Estimates, from a fitted model

For each compound: ML-estimated Debye θ [K]; ML-estimated enthalpy of formation [eV atom⁻¹]; ML-estimated bulk modulus [GPa]; ML-estimated melting temperature [K]
Mo4Ga20Al: 283, -0.16, 91, 940
TeCoSb: 332, -0.26, 99, 1300
GaBMo: 556, -0.36, 223, 1800
TaSe1.68S0.32: 201, -0.96, 49.3, 1500
N4K5: 246, -0.13, 21.9, 660
LuPt: 207, -1.18, 132, 2400
intermetallic MnPd2: 306, -0.35, 142, 1600
La7Fe3As3IO19: 346, -2.76, 109, 1800